* BaPdSn$_2$Zn [I$\bar{4}$m2]: ML-DFT-r2SCAN least unscreened plasma energy over polarisations 4.5 eV
* In$_6$Sn$_2$Zn [C2/m]: ML-DFT-r2SCAN least unscreened plasma energy over polarisations 6.9 eV
* HfTlZr$_2$ [P4/mmm]: ML-DFT-r2SCAN least unscreened plasma energy over polarisations 3.3 eV
* AsBa$_2$Pt$_8$ [Amm2]: ML-DFT-r2SCAN least unscreened plasma energy over polarisations 2.3 eV
* BHf$_5$N$_4$ [I4/m]: ML-DFT-r2SCAN least unscreened plasma energy over polarisations 5.7 eV
* Ge$_2$NbNi [I4/mmm]: ML-DFT-r2SCAN least unscreened plasma energy over polarisations 2.8 eV
* NiPt$_2$Si$_7$SrY$_{10}$ [P4/nmm]: ML-DFT-r2SCAN least unscreened plasma energy over polarisations 0.9 eV
* Cu$_3$RhSiSn$_3$ [Pmmm]: ML-DFT-r2SCAN least unscreened plasma energy over polarisations 4.8 eV
* Ga$_5$IrNi$_4$ [P4/mmm]: ML-DFT-r2SCAN least unscreened plasma energy over polarisations 5.2 eV
* NaIn6Sn2Bi3Sb2 [P4/n]: ML-r²SCAN+rVV10 least unscreened plasma energy over polarisations 2.9 eV
* ZrAlGa [P4/mmm]: ML-DFT-r2SCAN least unscreened plasma energy over polarisations 3.9 eV
* LaPdP [I41md]: ML-DFT-r2SCAN least unscreened plasma energy over polarisations 1.7 eV